Surrogate-model predictions

{"compound": "Ta₂B(001) [I4/mcm]/Mo₂N(001) [I4₁/amd]", "method": "surrogate r2SCAN+rVV10", "ideal work of separation [J m⁻²]": 5.46}
{"compound": "La₂O₃(0001) [P3̄m1]/SrY₂O₄(100) [Pnma]", "method": "surrogate r2SCAN+rVV10", "ideal work of separation [J m⁻²]": 1.07}
{"compound": "Sn(101) [I4₁/amd]/Th₂N₂Te(103) [I4/mmm]", "method": "surrogate r2SCAN+rVV10", "remark": "this method failed a lab check: work of separation", "ideal work of separation [J m⁻²]": 0.86}
{"compound": "OsP₂(101) [Pnnm]/CuSbS₂(001) [Pnma]", "method": "surrogate r2SCAN+rVV10", "ideal work of separation [J m⁻²]": 1.16}
{"compound": "Ti₃O(101̄0) [P3̄1c]/HoS(100) [Fm3̄m]", "method": "surrogate r2SCAN+rVV10", "ideal work of separation [J m⁻²]": 2.11}
{"compound": "MoGe₂(001) [Pnma]/V₂O₅(001) [P2₁/m]", "method": "surrogate r2SCAN+rVV10", "remark": "this method failed a lab check: work of separation", "ideal work of separation [J m⁻²]": 2.56}
{"compound": "PbTi₃O₇(001) [P2₁/m]/ZnS(0001)A [P6₃mc]", "method": "surrogate r2SCAN+rVV10", "ideal work of separation [J m⁻²]": 1.01}
{"compound": "ZrGeO₄(001) [I4₁/a]/Ba₂ZnAs₂(010) [Ibam]", "method": "surrogate r2SCAN+rVV10", "ideal work of separation [J m⁻²]": 0.76}
{"compound": "GaSb(110) [F4̄3m]/LaFeO₃(100) [Pnma]", "method": "surrogate r2SCAN+rVV10", "ideal work of separation [J m⁻²]": 0.8}
{"compound": "Fe₄N(100) [Pm3̄m]/BaO(100) [Fm3̄m]", "method": "surrogate r2SCAN+rVV10", "remark": "this method failed a lab check: work of separation", "ideal work of separation [J m⁻²]": 1.71}
{"compound": "CuAl(112̄) [C2/m]/HfB₂(101̄1) [P6/mmm]", "method": "surrogate r2SCAN+rVV10", "ideal work of separation [J m⁻²]": 3.27}
{"compound": "Pd₂₀Te₇(011̄2) [R3̄]/RhTe(101̄0) [P6₃/mmc]", "method": "surrogate r2SCAN+rVV10", "ideal work of separation [J m⁻²]": 1.47}
{"compound": "Pd(111) [Fm3̄m]/HfO₂(101) [P4₂/nmc]", "method": "surrogate r2SCAN+rVV10", "remark": "this method failed a lab check: work of separation", "ideal work of separation [J m⁻²]": 1.4}
{"compound": "KH(100) [Fm3̄m]/Sr₂Ta₂O₇(010) [Cmcm]", "method": "surrogate r2SCAN+rVV10", "ideal work of separation [J m⁻²]": 0.6}
{"compound": "Pd₂B(101) [Pnnm]/Ta(110) [Im3̄m]", "method": "surrogate r2SCAN+rVV10", "ideal work of separation [J m⁻²]": 4.57}
{"compound": "BaSi₂O₅(100) [Pnma]/GeSe(100) [Pnma]", "method": "surrogate r2SCAN+rVV10", "ideal work of separation [J m⁻²]": 0.38}